Output of a DFT surrogate for known or invented materials (not simulated directly)

## YSc3C3 (R3c)
ML-r2SCAN results
estimated band gap: 0.73 eV

## Mo4MnSiB2 (I4/mcm)
ML-r2SCAN results
estimated band gap: 0.00 eV

## K2CaCl4 (Fd-3m)
ML-r2SCAN+rVV10 results
estimated band gap: 5.83 eV

## CoNi2PtSi8 (P63mc)
ML-r2SCAN results
estimated band gap: 0.00 eV